These notes report only estimates from a machine-learned model of what the named methods would give, not calculations or measurements. Some random noise has been added.

Turning to a film of RuAl(110) on fluorite-type CaF2(110) with N at an areal density of 12.1 nm^-2 at the interface (remark: not checked against measurements), the ML-estimated r2SCAN interfacial work of separation amounts to 0.2 J/m².
Turning to HfO2(110) (polar orthorhombic hafnia structure) covered first with Mn at 8.2 atoms per nm² and then with TiAl(101) (remark: not checked against measurements), the ML-estimated r2SCAN relaxed work of separation amounts to 1.9 J/m2.
Based on ML-estimated r2SCAN, the minimum segregation energy (interface minus semiconductor interior, at the most favourable site) for interstitial vanadium at the boundary between Si(111) and a film of Pt2Si (ThH2 type) (remark: an idealized interface) is estimated at -1.98 eV.
The ML-estimated r2SCAN+rVV10 result for the relaxed work of adhesion of Cr(110) bonded to HfO2(111) (baddeleyite structure) with 4.1 atoms/nm² of C in between (remark: this method failed a lab check: a work of adhesion's change between two substrates) is 1.3 J/m2.
In the ML-estimated r2SCAN description of the Bi_Si substitutional defect at the plane of contact between Zr5Ge3 and Si(001) (remark: an idealized interface), the interfacial segregation energy (energy at the preferred interface site, taking the semiconductor interior as zero) is about -1.72 eV.
Turning to substitutional N on the Si site as a nearest neighbour of the In_Ge substitutional defect in SiGe (F-43m), the ML-estimated HSE06 neutral-pair binding energy (positive when the pair is more stable than its separate neutral parts) amounts to about 2.1 eV.
For As substituting for Ge at the interface of Ge(001) with an overlayer of CaAg (remark: an idealized interface), the segregation energy (negative when the best interface site is more stable than a site inside the semiconductor) at the ML-estimated r2SCAN level of theory is about -2.3 eV.
